Machine-learning estimates for real and hypothetical materials (not calculations)

formula & theory & remark & formation energy E_f [eV atom⁻¹] \\
\hline
non-crystalline InZnWOx (In:Zn:W = 60:26:14) & ML-r²SCAN+rVV10 & a learned potential made the glass & -1.8 \\
non-crystalline WTiTeNbOx (W:Ti:Te:Nb = 40:29:23:8) & ML-r²SCAN+rVV10 & a learned potential made the glass & -2.3 \\